Machine-learning estimates, not calculations

V₃Ge(100) on a TiSi₂(111) [Fddd] substrate
functional: ML-predicted r2SCAN+rVV10
ideal work of separation: 3.79 J/m^2

P63/mmc Os(0001) on R-3c Al2O3(0001)
functional: ML-predicted r2SCAN+rVV10
remark: this method failed a lab check: work of separation
ideal work of separation: 2.12 J/m^2

Ti₃Al(0001) on a Ti(101̄0) substrate
functional: ML-predicted r2SCAN+rVV10
ideal work of separation: 4.2 J/m^2

PrHg(110) on an YFeO₃(110) substrate
functional: ML-predicted r2SCAN+rVV10
remark: this method failed a lab check: work of separation
ideal work of separation: 2.23 J/m^2